# Output of a DFT surrogate for known or invented materials (not calculations)

Li17La16Y8Al7 [P6/mmm], neutral Li vacancy, Li-rich
functional: ML-r2SCAN
ΔEf: 0.52 eV

SrHfN2 [P4/nmm], neutral N vacancy, N-rich
functional: ML-r2SCAN
ΔEf: 3.85 eV

beta-ZrNCl, neutral V_{N}, nitrogen chemical potential at its upper limit
functional: ML-r2SCANh
ΔEf: 3.93 eV

Ba6SbO4(AsO4)3 [R3m, rhombohedral], neutral V_{O}, oxygen chemical potential at its upper limit
functional: ML-r2SCAN
ΔEf: 1.83 eV

YSe2 [P21/c, monoclinic], neutral V_{Se}, selenium chemical potential at its upper limit
functional: ML-HSE06+D3
ΔEf: 1.13 eV

ZnY4O7 [C2/c, monoclinic], neutral V_{O}, oxygen chemical potential at its upper limit
functional: ML-r2SCAN
ΔEf: 5.15 eV

TaNbAs2S10 [Pc, monoclinic], neutral V_{S}, sulfur chemical potential at its upper limit
functional: ML-r2SCAN
ΔEf: 0.40 eV

Cu3V4Te8 [Cm, monoclinic], neutral v_{Cu}, copper chemical potential at its upper limit
functional: ML-r2SCAN
ΔEf: 0.24 eV

Co6Ir [P-3m1], neutral Ir vacancy, Ir-rich
functional: ML-r2SCAN
ΔEf: 1.72 eV

KYGeSe4 [P21, monoclinic], neutral V_{Se}, selenium chemical potential at its upper limit
functional: ML-r2SCAN+rVV10
ΔEf: 1.64 eV

Te6H8CoO4 [C2/c, monoclinic], neutral V_{Te}, tellurium chemical potential at its upper limit
functional: ML-r2SCAN+rVV10
ΔEf: 0.62 eV

Cs7K2Ag3As2Cl6 [R-3m, rhombohedral], neutral V_{Cl}, chlorine chemical potential at its upper limit
functional: ML-r2SCAN+rVV10
ΔEf: 4.81 eV